Approximate values from a learned model for materials that may not exist (not simulated directly):

Calculations on Zr10Mn3In2Sn3Rh3 in P1 with ML-r²SCAN yield a compression modulus of 113 GPa.

With ML-r²SCAN, we obtain for a (221)-oriented ordered Mg2In0.5Ga2.5 surface in No. 123 a surface formation energy of 0.62 J/m².

With ML-r²SCAN, we obtain for a (010)-oriented PrNa2KO3 surface in No. 62 a surface formation energy of 0.65 J/m².

Calculations on P21/c TaON(100) on Pm-3m TlCl(110) with ML-r2SCAN+rVV10 with HSE06 band edges yield a valence-band offset (film minus the substrate) of -0.84 eV.